Surrogate-model predictions

| compound | functional | remark | work of interfacial separation [J/m2] |
|---|---|---|---|
| film of orthorhombic YGe3(010) on orthorhombic SrHfO3(010) | ML-estimated r2SCAN+rVV10 | this method failed a lab check: work of separation | 2.4 |
| film of C15 MgCu2(100) on hexagonal Cd(10-11) | ML-estimated r2SCAN+rVV10 | - | 2.2 |
| film of orthorhombic ZrSi(010) on cubic GaAs(100) | ML-estimated r2SCAN+rVV10 | this method failed a lab check: work of separation | 1.8 |
| film of Td-TaIrTe4(001) on L12 CuAu3(100) | ML-estimated r2SCAN+rVV10 | - | 1.2 |